According to ML-r²SCAN, La$_{4}$HfRh in P6$_{3}$/m, No. 176 has a reflectance (650 nm) of 64.5 %.

At the ML-r²SCAN level, Mn$_{2}$Ni$_{3}$Si$_{3}$ in P2$_{1}$/m, No. 11 shows a reflectance (650 nm) of 52.7 %.

According to ML-r²SCAN+rVV10, Cu$_{6}$Ge$_{3}$Te$_{6}$SeS$_{2}$ in Cc, No. 9 has a reflectance (650 nm) of 32.1 %.

According to ML-r²SCAN, Mg$_{3}$HfNi$_{4}$ in R$\bar{3}$m, No. 166 has a reflectance (650 nm) of 54.0 %.

At the ML-r²SCAN level, Ba$_{2}$Au$_{5}$Si$_{2}$ in P4/mmm, No. 123 shows a reflectance (650 nm) of 47.6 %.

According to ML-r²SCAN, BiHfTi$_{2}$O$_{8}$ in Pnma, No. 62 has a reflectance (650 nm) of 20.0 %.

According to ML-r²SCAN, TaSiAs in P4/nmm, No. 129 has a reflectance (650 nm) of 45.3 %.

According to ML-r²SCAN, Y$_{2}$Au$_{3}$Si$_{5}$ in Ibam, No. 72 has a reflectance (650 nm) of 55.2 %.

At the ML-r²SCAN level, CaHf in P$\bar{6}$m2, No. 187 shows a reflectance (650 nm) of 52.7 %.

At the ML-r²SCAN level, La4CuN2 in Cmcm shows a reflectance (650 nm) of 48.4 %.

According to ML-r²SCAN, CaSrAgGe$_{3}$ in Fmmm, No. 69 has a reflectance (650 nm) of 41.5 %.

According to ML-r²SCAN, ZrCo$_{2}$Ge in P6$_{3}$/mmc, No. 194 has a reflectance (650 nm) of 51.3 %.